* As–Sb–Se glass (13 at.% As, 42 at.% Sb and 45 at.% Se): ML-r2SCAN with HSE06's shift (remark: a learned potential made the glass; this method failed a lab check) predicted E_Tauc 0.9 eV
* amorphous Hf55W45 oxide: ML-r2SCAN with HSE06's shift (remark: a learned potential made the glass; this method failed a lab check) predicted E_Tauc 4.2 eV
* GeInON glass (25.9 at.% Ge, 11.1 at.% In, 52.3 at.% O and 10.7 at.% N): ML-r2SCAN with HSE06's shift (remark: a learned potential made the glass; this method failed a lab check) predicted E_Tauc 3.0 eV
* amorphous Al oxynitride with 29% N: ML-r2SCAN with HSE06's shift (remark: a learned potential made the glass; this method failed a lab check) predicted E_Tauc 4.5 eV
* Ge–Te–Se glass (16 at.% Ge, 58 at.% Te and 26 at.% Se): ML-r2SCAN with HSE06's shift (remark: a learned potential made the glass; this method failed a lab check) predicted E_Tauc 0.8 eV
* phosphorus zirconium oxide glass (Zr/(P+Zr) = 0.29): ML-r2SCAN with HSE06's shift (remark: a learned potential made the glass; this method failed a lab check) predicted E_Tauc 5.9 eV
* AlZrHfLaON glass (26.7 at.% Al, 8.6 at.% Zr, 4.7 at.% Hf, 3 at.% La, 28.5 at.% O and 28.5 at.% N): ML-r2SCAN with HSE06's shift (remark: a learned potential made the glass; this method failed a lab check) predicted E_Tauc 3.7 eV
* tantalum silicon germanium oxide glass (Si/(Ta+Si+Ge) = 0.3, Ge/(Ta+Si+Ge) = 0.29): ML-r2SCAN with HSE06's shift (remark: a learned potential made the glass; this method failed a lab check) predicted E_Tauc 5.2 eV
* Si–Te–S glass (31 at.% Si, 28 at.% Te and 41 at.% S): ML-r2SCAN with HSE06's shift (remark: a learned potential made the glass; this method failed a lab check) predicted E_Tauc 1.7 eV
* silicon boron zirconium oxide glass (B/(Si+B+Zr) = 0.11, Zr/(Si+B+Zr) = 0.08): ML-r2SCAN with HSE06's shift (remark: a learned potential made the glass; this method failed a lab check) predicted E_Tauc 6.4 eV
* SrHfON glass (46.9 at.% Sr, 8.3 at.% Hf, 7.6 at.% O and 37.2 at.% N): ML-r2SCAN with HSE06's shift (remark: a learned potential made the glass; this method failed a lab check) predicted E_Tauc 2.3 eV
* aluminum zinc oxide glass (Zn/(Al+Zn) = 0.18): ML-r2SCAN with HSE06's shift (remark: a learned potential made the glass; this method failed a lab check) predicted E_Tauc 4.6 eV
* amorphous In21Te45Se34: ML-r2SCAN with HSE06's shift (remark: a learned potential made the glass; this method failed a lab check) predicted E_Tauc 0.8 eV
* Ge–P–Te glass (5 at.% Ge, 25 at.% P and 70 at.% Te): ML-r2SCAN with HSE06's shift (remark: a learned potential made the glass; this method failed a lab check) predicted E_Tauc 0.6 eV
* lanthanum aluminum hafnium silicon oxide glass (Al/(La+Al+Hf+Si) = 0.26, Hf/(La+Al+Hf+Si) = 0.24, Si/(La+Al+Hf+Si) = 0.19): ML-r2SCAN with HSE06's shift (remark: a learned potential made the glass; this method failed a lab check) predicted E_Tauc 6.0 eV
* AlBON glass (41.1 at.% Al, 4.6 at.% B, 26.1 at.% O and 28.3 at.% N): ML-r2SCAN with HSE06's shift (remark: a learned potential made the glass; this method failed a lab check) predicted E_Tauc 4.3 eV